Every entry in this file is a machine-learned estimate of what the listed functional would return, not a calculated or measured result. Some random noise has been added.

If you need the dopant segregation energy for beryllium substituting for Si at the interface between Hf5Si3 and SiGe(110) (remark: an idealized interface), ML-DFT (r2SCAN) gives -1.90 eV.
Question: For one nickel atom in an interstitial position attached to a cluster of one Sb substituted next to a vacancy in diamond cubic Si (Fd-3m), what is the neutral-interstitial binding energy in ML-hybrid DFT (HSE06)? Answer: 3.3 eV.
The ML-r²SCAN+rVV10 data give the relaxed adhesion energy (work per area to split the interface, minimized over which surface keeps the impurity) for Au(001) bonded to WO3(001) (monoclinic tungsten trioxide structure) with 1.08 ML of chromium in between (remark: this method failed a lab check: a work of adhesion's change between two substrates) as about 1.84 J m-2.
In this work, the best-site segregation energy (interface minus semiconductor interior) for Er5Si3 on Ge(001) with a single platinum interstitial at the interface (remark: an idealized interface) at the ML-DFT (r2SCAN) level is about -3.31 eV.
System: the Sr5Ge3 (relaxed from COD 8101451)/SiGe(001) heterointerface hosting an extra iron atom between lattice sites (remark: an idealized interface); functional: ML-DFT (r2SCAN); segregation energy (minimum dopant energy over interface sites minus its energy within the semiconductor): -0.6 eV.
Next is Hf replacing Sc complexed with Te replacing O in cubic scandium sesquioxide, where ML-hybrid DFT (HSE06) puts the Eb (energy released on pairing) for neutral pair from neutral constituents at about -0.32 eV.
Result for the LaSe/Si(111) interface with sulfur substituting for Si (remark: an idealized interface), ML-DFT (r2SCAN) level, segregation energy (dopant energy at the best interface site minus that inside the semiconductor): -2.9 eV.
If you need the interface segregation energy for a single silver interstitial at the boundary between Si(111) and a film of ScPt3 (remark: an idealized interface), ML-DFT (r2SCAN) gives -2.3 eV.
The value we adopt for the ML-DFT (r2SCAN) segregation energy (final minus initial energy as the dopant leaves the semiconductor interior for the best interface site) of sulfur substituting for Si at the La5Si3 (relaxed from COD 1531377)/Si(001) interface (remark: an idealized interface) is about -4.35 eV.
In the case of the H-Re pair (H_As–Re_B) in cubic BAs (#216), the E_b (positive means attraction) for neutral pair from neutral constituents from ML-hybrid DFT (HSE06) is 2.6 eV.
For Mo on Ti's site next to interstitial Mo in anatase TiO2 (I41/amd), the binding energy Eb (> 0 is attractive) for neutral defects at the ML-hybrid DFT (HSE06) level of theory is 2.8 eV.
Property: Eb (energy cost of separating the pair) for neutral defects; system: molybdenum at the gallium position paired with vanadium at an interstitial site in GaAs (gallium arsenide); ML-hybrid DFT (HSE06) value: about 1.4 eV.
For a system consisting of the Al3Sc(111)/TaN(001) (rock salt structure) boundary decorated with nitrogen at 11.8 atoms per nm² (remark: not checked against measurements), the ML-DFT (r2SCAN) relaxed separation work (lower of the values for leaving the impurity on the film or on the substrate) is 1.52 J m-2.
Q: What is the ML-hybrid DFT (HSE06) complex binding energy (energy released on pairing) for neutral pair from neutral constituents for S on O's site next to interstitial Cr in Si2N2O (Cmc21)? A: about 0.10 eV.
The value we adopt for the ML-r²SCAN+rVV10 relaxed work of separation (cost per unit area of detaching the film, with the impurity on the more favourable face) of Cd(0001) on HfO2(001) (tetragonal zirconia structure) with 5.6 boron atoms per square nanometre trapped beneath the film (remark: this method failed a lab check: a work of adhesion's change between two substrates) is 0.3 J m-2.
For an interface holding 7.9 oxygen atoms per square nanometre between Cd(0001) and HfO2(001) (tetragonal zirconia structure) (remark: this method failed a lab check: a work of adhesion's change between two substrates), the relaxed work of separation expected from ML-r²SCAN+rVV10 is 0.58 J m-2.
